These calculated values have been blurred a little, so none is exact.

Entry for MgS0.25Se0.75/Hg0.1875Cd0.8125S on InP(001): approximate HSE06 with spin–orbit coupling valence band step from Hg0.1875Cd0.8125S to MgS0.25Se0.75 = -0.2 eV.
Density functional theory with approximate r²SCAN puts the rigid work of separation for the amorphous ZrO2–crystalline TiVN2 interface, interfacial oxygen 2 nm⁻² (remark: a learned potential made the glass) at about 3.70 J m⁻².
Result for a substitutional Fe impurity (Al or Ga site) at the Al0.5Ga0.5As/GaAs(001) interface (areal density 1.56 × 10¹⁴ cm⁻²), approximate HSE06 level, band offset shift (Al0.5Ga0.5As − GaAs): about 0.0 eV.
In the approximate HSE06 description of a defect pair of H in an interstitial position and a substitutional P impurity at the Si site (H_i–P_Si) in zinc-blende SiGe (compositionally ordered alloy) (remark: P_Si–H_i(+2) can rearrange into a lower defect), the metastable transition level ε(+2/+1) measured from the VBM is about 0.46 eV.
Turning to Zn migration by the interstitial mechanism in ZrO2 (P42/nmc, tetragonal, charge 0) (remark: The r2SCAN search in the smaller supercell gave a path whose top lies 0.3 eV above this path's highest saddle in that same cell; With this defect the whole of the smaller supercell can distort from the tetragonal structure, and fall in r2SCAN by 1.5 eV; The lowest form's or the saddle's largest moves, in the smaller cell and then in HSE06, add up to over 0.8 Å, so HSE06's value is less sure), the approximate r²SCAN migration energy barrier Em parallel to the (0 0 1) plane amounts to 1.61 eV.
Our approximate r²SCAN estimate of the minimum energy found with respect to the nearest pair for charge -4 and defect–defect distance 4.34 Å for a defect pair of a substitutional Li impurity at the Ga site and a substitutional Li impurity at the Ga site (Li_Ga–Li_Ga) in monoclinic gallium oxide (remark: Li_Ga–Li_Ga(-4) may not be converged) is about 0.02 eV.
With the approximate r²SCAN functional, the energy of segregation to the interface from within GaAs for N in place of As at the interface of Al0.25Ga0.75As on GaAs(001) (0.78×10¹⁴ per cm²) works out to about -0.3 eV.
System: a defect pair of a substitutional Mg impurity at the Zr site and a substitutional Ge impurity at the Zr site (Mg_Zr–Ge_Zr) in m-zirconia (remark: the host may rearrange around Ge_Zr–Mg_Zr(0); the host may rearrange around Mg_Zr(+2)); functional: approximate HSE06; association energy (Fermi level at the host's own trapped hole's level, > 0 is attractive): -0.1 eV.
System: PtSe2/SnS bilayer (remark: this method failed a lab check: barrier for holes); functional: approximate r2SCAN+rVV10 with HSE06 band edges; valence band step from PtSe2 to SnS: about 0.6 eV.
In this work, the valence band step from GaAs to GaAs0.3125P0.6875 for the GaAsP (68.75% P)/GaAs interface on a (001) GaAs substrate at the approximate HSE06 with spin–orbit coupling level is about -0.29 eV.
With exchange and correlation described by approximate r²SCAN, the activation energy for diffusion (Ea) for vacancy-mediated Ti diffusion on the Ag sublattice in fcc silver is 1.27 eV.
With the approximate r2SCAN+rVV10 with HSE06 band edges functional, the conduction band step from CdS to Sb2Te3 for R-3m Sb2Te3(0001) on F-43m CdS(111)A works out to about -0.9 eV.
Turning to a defect pair of a substitutional Al impurity at the Zn site and a substitutional Al impurity at the Zn site (Al_Zn–Al_Zn) in zinc-blende ZnS (#216), the approximate r²SCAN transition level ε(+2/0) measured from the VBM amounts to about 2.7 eV.
Question: For H interstitial migration in diamond-cubic carbon (1+ charge state), what is the migration energy (Em) for three-dimensional transport in approximate r²SCAN? Answer: 0.40 eV.
The value we adopt for the approximate r²SCAN upper limit on E_mig for 3D diffusion of Fe interstitial migration in ordered ferroelectric HZO (neutral charge state, unpaired electrons: 2) is 3.30 eV.
The approximate r²SCAN result for the rigid work of separation of the amorphous ZrO2–crystalline ReZr interface, interfacial oxygen 2 nm⁻² (remark: a learned potential made the glass) is about 4.85 J m⁻².
